{"formula": "interface of In0.25Ga0.75As0.1875Sb0.8125 with AlGaSb (68.75% Al) grown on GaSb(110)", "xc": "ML-HSE06 with spin–orbit coupling", "remark": "this method failed a lab check", "hole barrier from the first layer into the second [eV]": 0.23}
{"formula": "Cr3Si(110) [Pm-3n] on InN(11-20) [P6_3mc]", "xc": "ML-r2SCAN+rVV10 with HSE06 band edges", "remark": "this method failed a lab check", "electron barrier [eV]": -0.85}
{"formula": "orthorhombic SnHgBiP2", "sg": "Amm2", "xc": "ML-r2SCAN meta-GGA", "shear modulus [GPa]": 18.7}
{"formula": "rhombohedral arsenic(III) chloride", "sg": "R-3", "xc": "ML-HSE06 hybrid DFT", "electronic permittivity": 3.45}
{"formula": "orthorhombic Tm3AlGe3(121) surface", "sg": "Pnma", "xc": "ML-r2SCAN meta-GGA", "surface energy [J/m2]": 1.20}
{"formula": "monoclinic Na2U3S8", "sg": "C2/m", "xc": "ML-r2SCAN+rVV10", "predicted band gap [eV]": 0.00}
{"formula": "non-crystalline B13Ni27P29W31", "xc": "ML-r2SCAN meta-GGA", "remark": "a learned potential made the glass", "density [g/cm³]": 10.83}
{"formula": "Y2Ta3Si2Ge", "sg": "P3m1", "case": "(11-21) surface", "xc": "ML-r2SCAN meta-GGA", "work function [eV]": 3.81}
{"formula": "AgLaOS(001) [P4/nmm] on top of Sr2ZnN2(001) [I4/mmm]", "xc": "ML-r2SCAN+rVV10 with HSE06 band edges", "valence offset (film less substrate) [eV]": -1.06}
{"formula": "Zr6Re6AlSi5", "sg": "P-62m", "xc": "ML-DFT (PBEsol)", "bulk modulus [GPa]": 215}
{"formula": "CuNbCO5", "sg": "I4mm", "xc": "ML-r2SCAN meta-GGA", "electron effective mass [m_e]": 1.54}
{"formula": "crystalline ReC on amorphous Al2O3", "xc": "ML-r2SCAN meta-GGA", "remark": "a learned potential made the glass", "unrelaxed work of separation [J/m²]": 1.19}